monoclinic MnLa2GeO6 [P21/c, No. 14], evaluated at temperature T = 300 K
functional: ML-r²SCAN+U
lattice thermal diffusivity: 1.48 mm²/s

triclinic KZnBV2O8 [P-1, No. 2], evaluated at temperature T = 300 K
functional: ML-r²SCAN
lattice thermal diffusivity: 0.57 mm²/s

orthorhombic RbH2PO4 [Fdd2, No. 43], evaluated at temperature T = 300 K
functional: ML-r²SCAN
lattice thermal diffusivity: 0.74 mm²/s

Ba3Ac2O5F2 [I4/mmm], at 300 K
functional: ML-r²SCAN
lattice thermal diffusivity: 0.93 mm²/s

MgZn2Cd3Se6 [Pmn21], at 300 K
functional: ML-r²SCAN+rVV10
lattice thermal diffusivity: 2.76 mm²/s

monoclinic Ga6Cs2Te16Se3 [Cc, No. 9], evaluated at temperature T = 300 K
functional: ML-r²SCAN+rVV10
lattice thermal diffusivity: 0.342 mm²/s

orthorhombic HgCaO2 [Amm2, No. 38], evaluated at temperature T = 300 K
functional: ML-r²SCAN+rVV10
lattice thermal diffusivity: 3.59 mm²/s

Y2ZnNiSe5 [Cm], at 300 K
functional: ML-r²SCAN+rVV10
lattice thermal diffusivity: 0.99 mm²/s

monoclinic Re2Yb3Ca2Li3O12 [P21, No. 4], evaluated at temperature T = 300 K
functional: ML-r²SCAN
lattice thermal diffusivity: 0.90 mm²/s

rhombohedral W7La7O30 [R-3, No. 148], evaluated at temperature T = 300 K
functional: ML-r²SCAN+U
lattice thermal diffusivity: 1.04 mm²/s

monoclinic SnSi2Te6 [C2/c, No. 15], evaluated at temperature T = 300 K
functional: ML-r²SCAN+rVV10
lattice thermal diffusivity: 0.76 mm²/s

CoAu2F9 [P321], at 300 K
functional: ML-r²SCAN+U
lattice thermal diffusivity: 0.56 mm²/s